formula  space group  method  resistivity at 300 K [μΩ cm]
monoclinic Cu3Ga3Al2Hf5P2  P2  ML-r²SCAN  38.6